Q: What does ML-r2SCAN+rVV10 give for Pt(001) on W-terminated CuAl2-type W₂B(001) (remark: this method failed a lab check)?
A: The interface separation energy is 6.2 J/m².

Task: estimate the ML-r2SCAN+rVV10 result for CoAl(110) on ThH2-type Pt₂Si(100) (remark: this method failed a lab check).
Answer: interface separation energy 3.5 J/m²

Task: estimate the ML-r2SCAN+rVV10 result for Pt(001) on FeB-type TiB(210) (remark: this method failed a lab check).
Answer: interface separation energy 5.3 J/m²

Q: What does ML-r2SCAN+rVV10 give for Cd(0001) on rock salt-type KBr(110) (remark: this method failed a lab check)?
A: The interface separation energy is 0.3 J/m².

Q: What does ML-r2SCAN+rVV10 give for Sb(0001) on antifluorite-type Na₂O(111) (remark: this method failed a lab check)?
A: The interface separation energy is 0.3 J/m².

Q: What does ML-r2SCAN+rVV10 give for Mg(0001) on orthorhombic perovskite-type NaTaO₃(010) (remark: this method failed a lab check)?
A: The interface separation energy is 0.6 J/m².

Q: What does ML-r2SCAN+rVV10 give for Ru(0001) on wurtzite-type BeO(11−20) (remark: this method failed a lab check)?
A: The interface separation energy is 0.9 J/m².

Task: estimate the ML-r2SCAN+rVV10 result for Cu₃Au(111) on calcite-type CaCO₃(10−14) (remark: this method failed a lab check).
Answer: interface separation energy 0.6 J/m²